{"compound": "ErAlO3", "space_group": "C2", "method": "ML-DFT-r2SCAN", "conduction-band Fröhlich electron–phonon coupling constant": 2.05}
{"compound": "Ac3Sb2O8F3", "space_group": "P1", "method": "ML-DFT-r2SCAN", "conduction-band Fröhlich electron–phonon coupling constant": 2.87}
{"compound": "AgCaP3O9", "space_group": "P-1", "method": "ML-DFT-r2SCAN", "conduction-band Fröhlich electron–phonon coupling constant": 2.96}
{"compound": "La2GeSb4S10", "space_group": "P42/mbc", "method": "ML-r2SCAN+rVV10 and r2SCAN", "conduction-band Fröhlich electron–phonon coupling constant": 1.38}
{"compound": "KAlMo2O8", "space_group": "P2/c", "method": "ML-DFT-r2SCAN", "conduction-band Fröhlich electron–phonon coupling constant": 8.3}
{"compound": "PbNb2O2F8", "space_group": "P-1", "method": "ML-r2SCAN+rVV10 and r2SCAN", "conduction-band Fröhlich electron–phonon coupling constant": 13.1}
{"compound": "Ba2CaAl2As4", "space_group": "C2/m", "method": "ML-r2SCAN+rVV10 and r2SCAN", "conduction-band Fröhlich electron–phonon coupling constant": 0.74}
{"compound": "InCl3", "space_group": "Pnma", "method": "ML-DFT-r2SCAN", "conduction-band Fröhlich electron–phonon coupling constant": 2.44}
{"compound": "AgK2TeO2", "space_group": "Pnma", "method": "ML-DFT-r2SCAN", "conduction-band Fröhlich electron–phonon coupling constant": 4.1}
{"compound": "Zn3BeSe4", "space_group": "P-43m", "method": "ML-DFT-r2SCAN", "conduction-band Fröhlich electron–phonon coupling constant": 0.43}
{"compound": "RbY2AsTe2", "space_group": "P63/mmc", "method": "ML-r2SCAN+rVV10 and r2SCAN", "conduction-band Fröhlich electron–phonon coupling constant": 1.17}
{"compound": "AcSCN", "space_group": "Pbcm", "method": "ML-DFT-r2SCAN", "conduction-band Fröhlich electron–phonon coupling constant": 2.79}
{"compound": "HgV2O2F8", "space_group": "P-1", "method": "ML-r2SCAN+rVV10 and r2SCAN", "conduction-band Fröhlich electron–phonon coupling constant": 12.4}
{"compound": "SrGeS2", "space_group": "Pm", "method": "ML-DFT-r2SCAN", "conduction-band Fröhlich electron–phonon coupling constant": 1.25}
{"compound": "Hf2TiPd4Sb4", "space_group": "I-42m", "method": "ML-DFT-r2SCAN", "conduction-band Fröhlich electron–phonon coupling constant": 0.163}
{"compound": "K8SnSb4", "space_group": "Cmc21", "method": "ML-r2SCAN+rVV10 and r2SCAN", "conduction-band Fröhlich electron–phonon coupling constant": 0.83}
{"compound": "Cs2In2SnSe5", "space_group": "P4bm", "method": "ML-r2SCAN+rVV10 and r2SCAN", "conduction-band Fröhlich electron–phonon coupling constant": 2.01}
{"compound": "Cs4RbPu3O12", "space_group": "I4/mmm", "method": "ML-DFT-r2SCAN", "conduction-band Fröhlich electron–phonon coupling constant": 3.8}
{"compound": "ordered In0.5Al0.5PS4", "space_group": "P222", "method": "ML-r2SCAN+rVV10 and r2SCAN", "conduction-band Fröhlich electron–phonon coupling constant": 2.70}
{"compound": "TmV3O9", "space_group": "C2/c", "method": "ML-DFT-r2SCAN", "conduction-band Fröhlich electron–phonon coupling constant": 4.1}
{"compound": "BaCuCrSe3", "space_group": "P21/m", "method": "ML-DFT-r2SCAN", "conduction-band Fröhlich electron–phonon coupling constant": 1.45}
{"compound": "LiGeSeS", "space_group": "C2/m", "method": "ML-DFT-r2SCAN", "conduction-band Fröhlich electron–phonon coupling constant": 1.12}
{"compound": "La2CaTi2O8", "space_group": "P-4m2", "method": "ML-DFT-r2SCAN", "conduction-band Fröhlich electron–phonon coupling constant": 2.88}
{"compound": "ordered K0.25Na0.75Li3SiO4", "space_group": "I4/m", "method": "ML-DFT-r2SCAN", "conduction-band Fröhlich electron–phonon coupling constant": 3.31}